Estimated by a model fitted to DFT

zinc-blende GaAs (F-43m), As on Ga's site next to interstitial F
functional: surrogate HSE
remark: shallow levels aren't counted
ε(+/0) − E_v: 0.88 eV

4H-carborundum, Si vacancy defect next to Ba incorporated on the Si sublattice
functional: ML-predicted HSE
remark: shallow levels aren't counted
ε(+/0) − E_v: 0.64 eV

monoclinic hafnium(IV) oxide (No. 14), P incorporated on the O sublattice next to Al incorporated on the Hf sublattice
functional: estimated HSE
remark: shallow levels aren't counted
ε(4+/2+) − E_v: 2.28 eV

alpha-quartz silicon(IV) oxide, Na at an interstitial site next to N at an interstitial site
functional: ML-estimated HSE
remark: shallow levels aren't counted
ε(+/0) − E_v: 2.59 eV

hafnium zirconate (No. 7), Mn at an interstitial site next to Zn incorporated on the Hf sublattice, chemically ordered alloy
functional: surrogate HSE
remark: shallow levels aren't counted
ε(+/0) − E_v: 2.68 eV

α-aluminum(III) oxide (No. 167), vanadium at an interstitial site next to Li incorporated on the Al sublattice
functional: ML-estimated HSE
remark: shallow levels aren't counted
ε(0/-) − E_v: 5.24 eV